Estimates, from a fitted model

Columns: ML-estimated fundamental gap [eV]; ML-estimated enthalpy of formation [eV/atom]; ML-estimated static dielectric constant ε_s
Ba2Ca2As2O is 1.3, -1.85, 26
Zr0.6Sn0.4Cl4 is 3.9, -1.67, 5.7
Tb4Ge(SeO)4 is 1.6, -2.68, 16
RbAuF3 is 1.9, -1.81, 10
Se1.5Te0.5W is 1.4, -0.49, 13
NaEuAsS3 is 1.8, -1.29, 12
Sr2Ca3MoO8 is 3.1, -3.00, 15
Cs3Sb0.19Bi1.81Cl9 is 3.0, -1.62, 11
Rb2Pt3O4 is 1.7, -0.93, 8
CdEuSe4Si is 2.4, -1.17, 11
SrSn3Sb2.1As0.9 is 0.24, -0.39, 38
K4CaW3O12 is 4.6, -2.47, 10
KInSi2S6 (R-3m) is 2.9, -0.99, 10
Ba7V6O22 is 3.2, -2.99, 11
KYZnSe3 (Cmcm) is 2.5, -1.61, 12
Ba0.5Sr1.5ZnTeO6 is 4.1, -2.36, 16
RbLaGeS4 is 3.4, -1.53, 11
Mn0.99Fe0.01O is 3.8, -1.99, 20
PbC6H4Se2 is 1.8, 0.19, 7.0
Yb2Te3 is 0.9, -1.46, 18
CdSiN2 is 3.2, -0.72, 11
Cs2Rb3InCl8 is 5.1, -2.07, 6.1
La4GaSbS9 is 2.3, -1.85, 19
Be0.36Mg2.64P2 is 2.0, -0.78, 13
Fe7IrGeO8 is 1.3, -1.42, 18
CdSn0.9Ge0.1As2 is 0.28, -0.14, 15
AgDyS2 is 2.5, -1.52, 15
LiBa2Fe2N3 is 0.66, -0.65, 22
Se0.1Te0.9 is 0.47, -0.03, 41
HfHg7As4Br6 is 1.5, -0.54, 19
Na0.8Ag0.2Cl is 5.0, -1.81, 6.5
SrBiTe2F is 0.53, -1.62, 43